Output of a DFT surrogate for materials that may not exist (not first-principles results)

Formula	Functional	Dens. [g/cm³]
Si–As–Se glass (12 at.% Si, 10 at.% As and 78 at.% Se)	an ML model of a learned potential	3.76
Si–Te–S glass (19 at.% Si, 70 at.% Te and 11 at.% S)	an ML model of a learned potential	4.56
Ga–Sb–Se glass (11 at.% Ga, 27 at.% Sb and 62 at.% Se)	an ML model of a learned potential	5.08
Ga–Si–Se glass (12 at.% Ga, 23 at.% Si and 65 at.% Se)	an ML model of a learned potential	3.50
silicon strontium tantalum oxide glass (Sr/(Si+Sr+Ta) = 0.1, Ta/(Si+Sr+Ta) = 0.03)	an ML model of a learned potential	2.59
SiScAlOx glass (Si:Sc:Al = 37:36:27)	an ML model of a learned potential	2.92
Si-Y-Sc-O-N glass (cation ratio Si:Y:Sc = 53:27:20, N/(N+O) = 0.15)	an ML model of a learned potential	3.54
Al-O-N glass (N/(N+O) = 0.2)	an ML model of a learned potential	2.97
Si-Sr-Y-O-N glass (cation ratio Si:Sr:Y = 65:29:6, N/(N+O) = 0.27)	an ML model of a learned potential	3.38
Si-Mg-O-N glass (cation ratio Si:Mg = 91:9, N/(N+O) = 0.15)	an ML model of a learned potential	2.41
Si-Ti-O-N glass (cation ratio Si:Ti = 66:34, N/(N+O) = 0.11)	an ML model of a learned potential	2.76
SiMgScOx glass (Si:Mg:Sc = 41:31:28)	an ML model of a learned potential	2.94
MgAlSiOx glass (Mg:Al:Si = 42:34:24)	an ML model of a learned potential	2.75
amorphous Si8As16Sb12Se64	an ML model of a learned potential	4.25
amorphous Sb84Y16 oxide	an ML model of a learned potential	4.53
Si–Sb–S glass (7 at.% Si, 4 at.% Sb and 89 at.% S)	an ML model of a learned potential	2.07
Ge–Cl glass (51 at.% Ge and 49 at.% Cl)	an ML model of a learned potential	3.72
Si-Al-O-N glass (cation ratio Si:Al = 88:12, N/(N+O) = 0.22)	an ML model of a learned potential	2.48
amorphous Si73Al27 oxynitride with 21% N	an ML model of a learned potential	2.55
SiAlScOx glass (Si:Al:Sc = 73:20:7)	an ML model of a learned potential	2.34
Al-Si-Sr-O-N glass (cation ratio Al:Si:Sr = 50:34:16, N/(N+O) = 0.15)	an ML model of a learned potential	3.06
amorphous As22Ge27Te35Se16	an ML model of a learned potential	4.93
Si-Al-O-N glass (cation ratio Si:Al = 54:46, N/(N+O) = 0.32)	an ML model of a learned potential	2.76
Si-Sr-O-N glass (cation ratio Si:Sr = 81:19, N/(N+O) = 0.27)	an ML model of a learned potential	2.95